Estimated by a model fitted to DFT

ML-predicted HSE06 gives the Li–Ni complex (Liᵢ–Niᵢ) in wurtzite gallium mononitride a binding energy of the complex ((Liᵢ–Niᵢ)¹⁺ from Liᵢ¹⁺ + Niᵢ⁰, isolated defects minus complex) of 0.22 eV.

ML-HSE06 predicts that the B–C complex (B_Al–C_Al) in theta-aluminum(III) oxide (space group #12) has a binding energy of the complex ((B_Al–C_Al)¹⁻ from B_Al⁰ + C_Al¹⁻, isolated defects minus complex) of 0.66 eV.

ML-estimated HSE06 predicts that C on O's site next to Sb on Sn's site in rutile SnO2 (space group P42/mnm) has a binding energy of the complex ((C_O–Sb_Sn)⁰ from C_O¹⁻ + Sb_Sn¹⁺, isolated defects minus complex) of 0.91 eV.

estimated HSE06 predicts that Ti on Si's site next to Ti on Si's site in 4H-SiC (space group P63mc) has a binding energy of the complex ((Ti_Si–Ti_Si)⁰ from Ti_Si⁰ + Ti_Si⁰, isolated defects minus complex) of 0.11 eV.

ML-predicted HSE06 gives Co migration by the interstitial mechanism in MgO (space group Fm-3m) (rock-salt, charge +3) a migration barrier of 0.82 eV.

surrogate HSE06 predicts that Ca on In's site next to interstitial Cr in zinc-blende InP (space group F-43m) has a binding energy of the complex (neutral defects, isolated defects minus complex) of 1.65 eV.

ML-HSE06 predicts that the Cl–K complex (Cl_Se–Kᵢ) in 2H-tungsten(IV) selenide has a binding energy of the complex (neutral defects, isolated defects minus complex) of 0.1 eV.

estimated HSE06 predicts that the Li–Mn complex (Liᵢ–Mnᵢ) in tungstenite (tungsten(IV) sulfide) (space group #194) has a binding energy of the complex ((Liᵢ–Mnᵢ)¹⁺ from Liᵢ¹⁺ + Mnᵢ⁰, isolated defects minus complex) of 0.14 eV.

ML-predicted HSE06 gives the Mg–Ni complex (Mg_Mo–Niᵢ) in molybdenite (moly disulfide) (space group #194) a binding energy of the complex (neutral defects, isolated defects minus complex) of 1.69 eV.

surrogate HSE06 gives the Sc–Sc complex (Sc_Si–Sc_Si) in alpha-quartz silicon(IV) oxide (space group #154) a binding energy of the complex (neutral defects, isolated defects minus complex) of 0.97 eV.

ML-estimated HSE06 predicts that the Cu–vacancy complex (Cu_Sr–v_Ti) in tetragonal strontium titanium trioxide has a binding energy of the complex ((Cu_Sr–v_Ti)¹⁻ from Cu_Sr¹⁻ + v_Ti⁰, isolated defects minus complex) of 0.46 eV.

ML-r2SCAN predicts that Pdᵢ diffusion in gallium(III) antimonide (space group #216) (zinc-blende, q=+1) has a migration barrier of 0.22 eV.